Machine-learning estimates, not calculations

Task: estimate the ML-estimated r²SCAN+rVV10 result for Pm-3m Ti3AlC(100) on P4/mmm BaNb4O6(001).
Answer: work of separation 3.63 J/m²